LuSb2O4Cl in P4/mmm by ML-r2SCAN => rigidity modulus 45.9 GPa
TaNbSi2As2 in P4mm by ML-r2SCAN => rigidity modulus 112 GPa
Be<sub>2</sub>Br<sub>6</sub>Pd in P2<sub>1</sub>/c by ML-r2SCAN => rigidity modulus 4.69 GPa
Ba<sub>4</sub>Ga<sub>2</sub>O<sub>12</sub>TeTi in C2/m by ML-r2SCAN => rigidity modulus 88 GPa